compound, functional, remark, predicted gap with tail states [eV]
amorphous Ge17.9Sc14.7La2.9Sr1.1O63.4, ML-r²SCAN, a learned potential made the glass, 3.89